Predictions of a model fitted to DFT for possibly hypothetical materials (not simulated directly):

ML-r²SCAN+rVV10 with HSE06 band edges predicts that YPd$_{3}$(100)/BaWO$_{4}$(001) (remark: this method failed a lab check) has an electron injection barrier of 1.41 eV.
ML-r²SCAN+rVV10 with HSE06 band edges gives P4/mmm TaRu(101) on R-3m CuAlO2(01-12) (remark: this method failed a lab check) an electron injection barrier of 1.50 eV.
ML-r²SCAN+rVV10 with HSE06 band edges gives MoSi$_{2}$(110)/GeSe(100) (remark: this method failed a lab check) an electron injection barrier of 0.55 eV.
ML-r²SCAN+rVV10 with HSE06 band edges predicts that LaMg$_{3}$(111)/GaAsO$_{4}$(0001) (remark: this method failed a lab check) has an electron injection barrier of 0.18 eV.
ML-r²SCAN+rVV10 with HSE06 band edges gives Zr$_{2}$Si(211)/Cu$_{3}$VSe$_{4}$(100) (remark: this method failed a lab check) an electron injection barrier of 0.61 eV.
ML-r²SCAN+rVV10 with HSE06 band edges predicts that NbB(111)/InGaN$_{2}$(010) [wurtzite (10-10)] (remark: this method failed a lab check) has an electron injection barrier of -0.17 eV.
ML-r²SCAN+rVV10 with HSE06 band edges predicts that Ti$_{2}$InN(0001)/cubic ZrO$_{2}$(111) (remark: this method failed a lab check) has an electron injection barrier of 0.70 eV.
ML-r²SCAN+rVV10 with HSE06 band edges gives Pm-3m TiRe(110) on Fm-3m CaF2(111) (remark: this method failed a lab check) an electron injection barrier of 3.03 eV.
ML-r²SCAN+rVV10 with HSE06 band edges gives Sr$_{2}$Nb$_{5}$O$_{9}$(001)/SrF$_{2}$(111) (remark: this method failed a lab check) an electron injection barrier of 2.02 eV.
ML-r²SCAN+rVV10 with HSE06 band edges predicts that Fm-3m Al(100) on F-43m GaAs(100) (remark: this method failed a lab check) has an electron injection barrier of 0.90 eV.
ML-r²SCAN+rVV10 with HSE06 band edges gives ScRh$_{3}$(110)/Si$_{3}$Ge(112) [diamond structure (110)] (remark: this method failed a lab check) an electron injection barrier of 0.53 eV.
ML-r²SCAN+rVV10 with HSE06 band edges gives NbSi$_{2}$(10$\bar{1}$0)/CaMg$_{2}$Sb$_{2}$(0001) (remark: this method failed a lab check) an electron injection barrier of 0.65 eV.
ML-r²SCAN+rVV10 with HSE06 band edges predicts that Nb(100)/BaZrO$_{3}$(100) (remark: this method failed a lab check) has an electron injection barrier of 0.86 eV.
ML-r²SCAN+rVV10 with HSE06 band edges gives NbGa$_{3}$(101)/BAsO$_{4}$(100) (remark: this method failed a lab check) an electron injection barrier of 1.20 eV.
ML-r²SCAN+rVV10 with HSE06 band edges predicts that P42/mnm MoO2(100) on I4/mmm Ca2ZnN2(001) (remark: this method failed a lab check) has an electron injection barrier of 1.35 eV.
ML-r²SCAN+rVV10 with HSE06 band edges gives SrTl(110)/cubic GaN(110) (remark: this method failed a lab check) an electron injection barrier of 1.00 eV.
ML-r²SCAN+rVV10 with HSE06 band edges predicts that VN(100)/Cu$_{2}$CdSiTe$_{4}$(001) (remark: this method failed a lab check) has an electron injection barrier of 0.38 eV.
ML-r²SCAN+rVV10 with HSE06 band edges predicts that Ti$_{3}$SiC$_{2}$(0001)/MgTa$_{2}$O$_{6}$(101) (remark: this method failed a lab check) has an electron injection barrier of 0.40 eV.
ML-r²SCAN+rVV10 with HSE06 band edges predicts that P-6m2 WC(10-11) on Fm-3m ThO2(111) (remark: this method failed a lab check) has an electron injection barrier of 1.93 eV.
ML-r²SCAN+rVV10 with HSE06 band edges predicts that Ni$_{3}$Sn$_{4}$(100)/SiC(110) [F$\bar{4}$3m] (remark: this method failed a lab check) has an electron injection barrier of 0.73 eV.
ML-r²SCAN+rVV10 with HSE06 band edges predicts that I4/mmm In(110) on R-3 MgPSe3(0001) (remark: this method failed a lab check) has an electron injection barrier of 0.64 eV.
ML-r²SCAN+rVV10 with HSE06 band edges gives Nb(111)/La$_{2}$SiO$_{5}$(010) (remark: this method failed a lab check) an electron injection barrier of 1.76 eV.
ML-r²SCAN+rVV10 with HSE06 band edges predicts that CoGa$_{3}$(001)/InNbO$_{4}$(11$\bar{1}$) (remark: this method failed a lab check) has an electron injection barrier of 1.05 eV.
ML-r²SCAN+rVV10 with HSE06 band edges gives Lu(10$\bar{1}$0)/SrTiO$_{3}$(100) (remark: this method failed a lab check) an electron injection barrier of 0.09 eV.
ML-r²SCAN+rVV10 with HSE06 band edges gives Im-3m Nb(100) on R-3 MgPdF6(21-3-2) (remark: this method failed a lab check) an electron injection barrier of 0.81 eV.
ML-r²SCAN+rVV10 with HSE06 band edges gives Tl(10$\bar{1}$0)/Sr$_{3}$GeO(100) (remark: this method failed a lab check) an electron injection barrier of 0.73 eV.
ML-r²SCAN+rVV10 with HSE06 band edges predicts that HfTe$_{3}$(001)/ScPdSb(110) (remark: this method failed a lab check) has an electron injection barrier of 0.52 eV.
ML-r²SCAN+rVV10 with HSE06 band edges gives P4/mmm MnIr(110) on P63/mmc MoSe2(0001) (remark: this method failed a lab check) an electron injection barrier of 0.55 eV.
ML-r²SCAN+rVV10 with HSE06 band edges predicts that LaRh(010)/trigonal GeO$_{2}$(10$\bar{1}$1) (remark: this method failed a lab check) has an electron injection barrier of 0.43 eV.
ML-r²SCAN+rVV10 with HSE06 band edges predicts that P4/mmm MnIr(110) on P-3m1 BaMg2Sb2(0001) (remark: this method failed a lab check) has an electron injection barrier of 0.27 eV.
ML-r²SCAN+rVV10 with HSE06 band edges predicts that Fm-3m TiN(100) on P42/nmc HfO2(001) (remark: this method failed a lab check) has an electron injection barrier of 1.24 eV.
ML-r²SCAN+rVV10 with HSE06 band edges predicts that Y$_{5}$Si$_{3}$(10$\bar{1}$0)/Ca$_{4}$As$_{2}$O(001) (remark: this method failed a lab check) has an electron injection barrier of 0.30 eV.